Machine-learning estimates, not calculations

formula, space group, system, theory, result
silicon, -, As on Si's site next to interstitial Na, estimated HSE06, charge-conserving binding energy for As_Si(+1) + Na_i(+1) → As_Si–Na_i(+2) -0.46 eV
alpha-quartz SiO2, P3221, nearest-neighbour pair of the Ca-on-Si substitution and B at a site normally held by Si, surrogate HSE06, charge-neutral pair binding energy 2.48 eV
4H-SiC, -, Sb_Si substitutional defect and Ag at a site normally held by Si on neighbouring sites, ML-estimated HSE06, binding energy of the pair in charge state 0 0.44 eV
monoclinic HfO2, -, nearest-neighbour pair of the Re_Hf substitutional defect and an interstitial O atom, ML-HSE06, charge-conserving binding energy for Re_Hf(+2) + O_i(-2) → Re_Hf–O_i(0) 1.33 eV